{"formula": "face-centered cubic Au (111)/cubic SrTiO3 (100) interface", "xc": "ML-r2SCAN+rVV10", "remark": "this method failed a lab check", "work per unit area to separate the interface into two free surfaces [J/m2]": 0.86}
{"formula": "cubic Pd13Te3 (100)/orthorhombic CaZrO3 (001) interface, coincidence cell 2", "xc": "ML-r2SCAN+rVV10", "remark": "this method failed a lab check", "work per unit area to separate the interface into two free surfaces [J/m2]": 1.23}